Predictions of a model fitted to DFT for known or invented materials (not first-principles results).

OsAs2 (001) in Pmmn | ML-RPBE | O adsorption energy (RPBE) 0.83 eV
Te0.56In0.24As0.2 glass | ML-r2SCAN+rVV10 (remark: a learned potential made the glass) | mass density 5.59 g/cc
Cu2PtHg5Te in P-4m2 | ML-r2SCAN+rVV10 | estimated band gap 0.00 eV
platinum containing dissolved scandium at 650 kelvin | ML-r2SCAN | free energy of grain boundary segregation -0.14 eV
CuCrSnTe4 in Imma | ML-r2SCAN+rVV10 | E_f -0.27 eV/atom
Mg2V2O7 in P21/c, lithium at the magnesium position, at the allowed chemical potentials that minimize its formation energy | ML-r2SCAN with HSE06 band edges (remark: further charges may be stable) | defect formation energy at mid-gap 0.80 eV
ZnSe/Hg0.0625Mg0.9375S0.5625Se0.4375 on ZnSe(110) | ML-HSE06+SOC (remark: this method failed a lab check) | conduction-band offset (Hg0.0625Mg0.9375S0.5625Se0.4375 minus ZnSe) 0.16 eV
TmNiB4 (211) in Pbam | ML-r2SCAN | vacuum work function 4.13 eV